Rough figures, taken from calculations and perturbed at random.

As for Bi incorporated on the N sublattice at the AlN-on-GaN(0001) interface (2.85×10¹⁴ per cm²), the partition energy E_part (in AlN − in GaN) with approximate DFT-r2SCAN comes out at 2.17 eV.
Going by approximate DFT-r2SCAN, the partition energy E_part (in Al0.25Ga0.75N − in GaN) for O incorporated on the N sublattice at the Al0.25Ga0.75N-on-GaN(0001) interface (2.85×10¹⁴ per cm²) should be about 0.03 eV.
Using approximate DFT-r2SCAN, we find that the partition energy in GaP relative to Si for an interstitial fluorine impurity at the film-substrate interface of GaP on Si(001) (1.69×10¹⁴ per cm²) is 0.1 eV.
The table lists the approximate DFT-r2SCAN impurity energy in bulk germanium relative to bulk silicon for Zn in place of Ge or Si at the interface of Ge on Si(001) (1.69×10¹⁴ per cm²) as about -0.97 eV.
Applied to Ge on (001)-oriented Si0.25Ge0.75 with In occupying Ge or Si lattice sites at the interface (1.59×10¹⁴ per cm²) (remark: the alloy is an ordered stand-in), approximate DFT-HSE06 gives the partition energy ΔE (in Ge − in Si0.25Ge0.75) as about -0.02 eV.
In the approximate DFT-HSE06 description of C in place of Ge or Si at the interface of Si0.5Ge0.5 on Ge(001) (1.55×10¹⁴ per cm²) (remark: the alloy is an ordered stand-in), the partition energy in Si0.5Ge0.5 relative to Ge is -0.15 eV.
The approximate DFT-r2SCAN number for the partition energy E_part (in In0.5Ga0.5As − in InP) of interfacial S occupying As or P lattice sites in the In0.5Ga0.5As/InP(001) heterostructure (1.43×10¹⁴ per cm²) is -0.2 eV.
Within approximate DFT-r2SCAN, the partition energy E_part (in In0.25Ga0.75As − in GaAs) for interfacial Si occupying Ga or In lattice sites in the In0.25Ga0.75As/GaAs(001) heterostructure (1.56×10¹⁴ per cm²) comes to -0.1 eV.
The impurity energy in bulk germanium relative to bulk silicon for the Ge/Si(111) heterojunction with Zn on an interfacial Ge or Si site (1.95×10¹⁴ per cm²), according to approximate DFT-r2SCAN, is about -1.03 eV.
For a system consisting of Te_Ge or Te_Si at the interface between Si and the Si0.75Ge0.25(001) substrate (1.66×10¹⁴ per cm²) (remark: the alloy is an ordered stand-in), the approximate DFT-r2SCAN partition energy ΔE (in Si − in Si0.75Ge0.25) is about 0.12 eV.
Approximate DFT-HSE06 puts the impurity energy in bulk germanium relative to bulk silicon for N in place of Ge or Si at the interface of Ge on Si(001) (1.69×10¹⁴ per cm²) (remark: another sort of site lies lower) at 0.45 eV.
For Cd in place of Ga or In at the interface of In0.25Ga0.75As on GaAs(001) (1.56×10¹⁴ per cm²), we find the approximate DFT-HSE06 partition energy E_part (in In0.25Ga0.75As − in GaAs) to be -0.37 eV.
If approximate DFT-r2SCAN is used for B in place of Ge or Si at the interface of Si on Si0.75Ge0.25(001) (1.66×10¹⁴ per cm²) (remark: the alloy is an ordered stand-in), the resulting partition energy ΔE (in Si − in Si0.75Ge0.25) is about 0.09 eV.
The short answer is that the approximate DFT-HSE06 partition energy in Si0.5Ge0.5 relative to Si for an interstitial chlorine impurity at the film-substrate interface of Si0.5Ge0.5 on Si(111) (1.95×10¹⁴ per cm²) (remark: the alloy is an ordered stand-in) is -0.27 eV.
For As in place of Ge or Si at the interface of Si0.5Ge0.5 on Si(111) (1.95×10¹⁴ per cm²) (remark: the alloy is an ordered stand-in), we find the approximate DFT-HSE06 partition energy in Si0.5Ge0.5 relative to Si to be about 0.09 eV.
If approximate DFT-r2SCAN is used for Ge on (001)-oriented Si0.25Ge0.75 with N occupying Ge or Si lattice sites at the interface (1.59×10¹⁴ per cm²) (remark: another sort of site lies lower; the alloy is an ordered stand-in), the resulting partition energy ΔE (in Ge − in Si0.25Ge0.75) is 0.24 eV.
In approximate DFT-r2SCAN, the partition energy ΔE (in Ge − in Si0.25Ge0.75) associated with interstitial O at the Ge/Si0.25Ge0.75(001) interface (1.59×10¹⁴ per cm²) (remark: the alloy is an ordered stand-in) is 1.87 eV.
